{"formula": "La2AlP3", "sg": "Pnma, orthorhombic", "case": "(101) surface plane, from the bulk band edges", "xc": "ML-HSE06", "ionization energy [eV]": 3.6}
{"formula": "Sr2Hf3O8", "sg": "C2/m", "case": "(100) surface, from the bulk band edges", "xc": "ML-r2SCAN", "ionization energy [eV]": 3.6}
{"formula": "CaCdTi2O6", "sg": "R3, rhombohedral", "case": "(14-50) surface plane, from the bulk band edges", "xc": "ML-r2SCAN", "ionization energy [eV]": 6.8}
{"formula": "Cu11V6O26", "sg": "P-1", "case": "(111) surface, from the bulk band edges", "xc": "ML-HSE06", "ionization energy [eV]": 7.6}
{"formula": "KTlBr4", "sg": "Pnna", "case": "(001) surface, from the bulk band edges", "xc": "ML-r²SCAN+rVV10", "ionization energy [eV]": 7.4}
{"formula": "VCaF6", "sg": "Fm-3m, cubic", "case": "(210) surface plane, from the bulk band edges", "xc": "ML-HSE06", "ionization energy [eV]": 8.5}
{"formula": "RbH2PO2", "sg": "C2/c, monoclinic", "case": "(010) surface plane, from the bulk band edges", "xc": "ML-r2SCAN", "ionization energy [eV]": 6.1}
{"formula": "Ag2InSbO6", "sg": "P1, triclinic", "case": "(001) surface plane, from the bulk band edges", "xc": "ML-r²SCAN+rVV10", "ionization energy [eV]": 6.2}